Machine-learning estimates, not calculations

Q: What does ML-estimated HSE06 give for Ta on the Zn site paired with a H_i interstitial in zinc-blende ZnSe?
A: The charge-conserving binding energy for Ta_Zn(+1) + H_i(-1) → Ta_Zn–H_i(0) is 0.95 eV.

Q: What does ML-estimated HSE06 give for lithium at an aluminum site next to a Ta_Al substitution in α-Al2O3?
A: The binding energy (positive if they attract) (Li_Al(-1) + Ta_Al(+2) → Li_Al–Ta_Al(+1)) is 1.42 eV.

Q: What does surrogate HSE06 give for the Sn_Si-Sr_Si pair in quartz (SiO2) in P3221 (remark: shallow levels aren't counted)?
A: The E(-1/-2) − E_VBM is 3.48 eV.

Task: estimate the ML-predicted HSE06 result for Mo on Ga's site next to a vacancy of Ga in beta-Ga2O3.
Answer: binding energy (positive if they attract) (Mo_Ga(+2) + v_Ga(-1) → Mo_Ga–v_Ga(+1)) 2.12 eV

Q: What does ML-estimated HSE06 give for Se on the As sublattice in the first coordination shell of Zn occupying one B site in cubic BAs in F-43m?
A: The pair binding energy at total charge 0 is 1.02 eV.

Task: estimate the ML-predicted HSE06 result for rhenium replacing a hafnium atom beside fluorine at an oxygen site in HfO2 in Pca21.
Answer: binding energy (positive if they attract) (Fermi level at mid-gap) -0.22 eV

Q: What does ML-predicted HSE06 hybrid DFT give for a vanadium-for-Si substitution complexed with a Li interstitial in 4H-SiC in #186?
A: The binding energy (neutral pair from neutral constituents, energy released on pairing) is 2.3 eV.

Q: What does ML-estimated HSE06 give for Se on the N sublattice and Re on the Ga sublattice side by side in hexagonal GaN?
A: The complex binding energy with E_F at the conduction band's bottom is 1.03 eV.

Q: What does ML-HSE06 give for one C atom in place of a host B atom paired with a single Ca atom replacing B at nearest-neighbour distance in cubic BN?
A: The binding energy (positive if they attract) (Fermi level at mid-gap) is 1.25 eV.

Task: estimate the ML-predicted HSE06 result for Cd at a site normally held by Hf adjacent to Sc substituting for Hf in Hf0.5Zr0.5O2 in hafnia's polar orthorhombic form, with Hf and Zr in alternate (001) planes (remark: shallow levels aren't counted).
Answer: -1/-3 level relative to the VBM 1.4 eV

Task: estimate the ML-estimated HSE06 result for Al replacing a Zn atom next to a Zr_Ga substitution in crystalline InGaZnO4, with Ga and Zn ordered in rows.
Answer: binding energy with pair and constituents neutral -0.23 eV

Task: estimate the estimated HSE06 result for an interstitial Ni atom paired with As on the N sublattice at nearest-neighbour distance in wurtzite AlN.
Answer: binding energy of the 0 complex 0.42 eV